{"formula": "AgO", "sg": "P4₂/mmc, #131", "case": "(101) surface", "xc": "ML-r²SCAN", "surface energy [J/m²]": 0.55}
{"formula": "Sr4GeSi", "sg": "Cmmm", "case": "(010) surface", "xc": "ML-r²SCAN", "surface energy [J/m²]": 0.46}
{"formula": "CaLaGaO4", "sg": "Cmcm", "case": "(010) surface", "xc": "ML-r²SCAN", "surface energy [J/m²]": 1.03}
{"formula": "Cr₂Se₂Te", "sg": "C2/c, #15", "case": "(100) surface", "xc": "ML-r2SCAN+rVV10", "surface energy [J/m²]": 0.66}
{"formula": "ScHf4N3", "sg": "P63/mmc", "case": "(10-13) surface", "xc": "ML-r²SCAN", "surface energy [J/m²]": 2.07}
{"formula": "Nb₂Li₂N₃", "sg": "P4mm, #99", "case": "(001) surface", "xc": "ML-r²SCAN", "surface energy [J/m²]": 0.66}
{"formula": "Zn₃₁NbS₁₆Se₃₂", "sg": "Cm, #8", "case": "(20-1) surface", "xc": "ML-r2SCAN+rVV10", "surface energy [J/m²]": 0.53}
{"formula": "Mg₁₂Ni₅Pt₂O₂₁", "sg": "C2, #5", "case": "(102) surface", "xc": "ML-r²SCAN", "surface energy [J/m²]": 1.34}
{"formula": "Cu2CdSnSeS3", "sg": "Cm", "case": "(110) surface", "xc": "ML-r²SCAN", "surface energy [J/m²]": 0.49}
{"formula": "Nb₃Mn₃C", "sg": "Fd-3m, #227", "case": "(110) surface", "xc": "ML-r²SCAN", "surface energy [J/m²]": 2.54}
{"formula": "PdCu6Zn2", "sg": "C2/m", "case": "(100) surface", "xc": "ML-r²SCAN", "surface energy [J/m²]": 1.51}
{"formula": "Nd₂Si₂O₇", "sg": "P2₁/c, #14", "case": "(010) surface", "xc": "ML-r²SCAN", "surface energy [J/m²]": 1.02}
{"formula": "Pt₈Si₃B", "sg": "Cm, #8", "case": "(111) surface", "xc": "ML-r²SCAN", "surface energy [J/m²]": 1.53}
{"formula": "Zn₂HgSe₃", "sg": "Cmc2₁, #36", "case": "(130) surface", "xc": "ML-r²SCAN", "surface energy [J/m²]": 0.30}
{"formula": "Hf₄WC₄N", "sg": "I4/m, #87", "case": "(121) surface", "xc": "ML-r2SCAN+rVV10", "surface energy [J/m²]": 2.12}
{"formula": "Bi₃CoO", "sg": "Pm-3m, #221", "case": "(100) surface", "xc": "ML-GGA-PBEsol", "surface energy [J/m²]": 0.33}
{"formula": "SrCu₂Al₉", "sg": "I4₁/amd, #141", "case": "(110) surface", "xc": "ML-r²SCAN", "surface energy [J/m²]": 0.89}
{"formula": "Cs₂TeSe₃", "sg": "P2₁/c, #14", "case": "(010) surface", "xc": "ML-r2SCAN+rVV10", "surface energy [J/m²]": 0.20}
{"formula": "Cu6B3CN4", "sg": "P3m1", "case": "(10-10) surface", "xc": "ML-GGA-PBEsol", "surface energy [J/m²]": 1.32}
{"formula": "Cu₂₉Be₃Ge₄", "sg": "P31m, #157", "case": "(21-30) surface", "xc": "ML-r²SCAN", "surface energy [J/m²]": 1.45}
{"formula": "Mg₄Ag₂Zn", "sg": "R-3m, #166", "case": "(01-12) surface", "xc": "ML-r²SCAN", "surface energy [J/m²]": 0.89}
{"formula": "ThUN2", "sg": "P63/mmc", "case": "(10-10) surface", "xc": "ML-r²SCAN", "surface energy [J/m²]": 1.50}
{"formula": "BaIrAl₂", "sg": "Cmcm, #63", "case": "(011) surface", "xc": "ML-r²SCAN", "surface energy [J/m²]": 0.99}
{"formula": "Mn3Al2Ge4", "sg": "Fdd2", "case": "(010) surface", "xc": "ML-r²SCAN", "surface energy [J/m²]": 1.03}